Surrogate-model predictions

Crystal, Functional, Remark, Result
film of Ni3Si(100) on Ti9Se2(010), ML-predicted r2SCAN+rVV10, -, work of interfacial separation 3.91 J/m2
film of SrMg(110) on LaOCl(001), ML-predicted r2SCAN+rVV10, this method failed a lab check: work of separation, work of interfacial separation 0.33 J/m2
film of TiTe2(0001) on AuSn(10-11), ML-predicted r2SCAN+rVV10, -, work of interfacial separation 0.7 J/m2
P-6m2 LiPd(0001) on Pm-3m Ti3AlN(110), ML-predicted r2SCAN+rVV10, -, work of interfacial separation 4.08 J/m2
film of Ag(100) on AgGaSe2(103), ML-predicted r2SCAN+rVV10, this method failed a lab check: work of separation, work of interfacial separation 1.07 J/m2
film of TaTe2(20-1) on CrB4(001), ML-predicted r2SCAN+rVV10, -, work of interfacial separation 1.06 J/m2
interface between Li(110) and KCl(110), ML-predicted r2SCAN+rVV10, this method failed a lab check: a work of adhesion's change between two substrates, work of separation (WoS) 0.43 J/m2
Pnma Pt2Ge3(100) on Pmn21 AgCu2PS4(110), ML-predicted r2SCAN+rVV10, this method failed a lab check: work of separation, work of interfacial separation 1.13 J/m2
Pm-3m FeNi3(110) on I-4 Ti3Ge(110), ML-predicted r2SCAN+rVV10, -, work of interfacial separation 4.35 J/m2
film of MoP(0001) on BiO2(100), ML-predicted r2SCAN+rVV10, this method failed a lab check: work of separation, work of interfacial separation 3.73 J/m2
film of RbTmO2(10-11) on RbSmO2(10-11), ML-predicted r2SCAN+rVV10, -, work of interfacial separation 0.78 J/m2
film of CoSi2(110) on BaSnO3(100), ML-predicted r2SCAN+rVV10, this method failed a lab check: work of separation, work of interfacial separation 1.81 J/m2